- C₁₀H₂₄In₂I₆W₂ (space group P4/nmm): ML-r²SCAN+rVV10 shifted to the HSE06 gap 589 nm absorption coefficient due to k-conserving transitions 0.1 per μm
- Yb₃Zn₃₃IrPd₂ (space group C2/m): ML-r2SCAN R at the reflectance dip 60.8 %
- Cr₅C₄N (space group Amm2), neutral missing N atom (v_N): ML-r2SCAN net magnetic moment of the vacancy supercell relative to the pristine supercell 0.006 Bohr magnetons
- Mg₅Pt₆In (space group Immm): ML-r2SCAN root-mean-square Fermi velocity 11.1 ×10⁵ m/s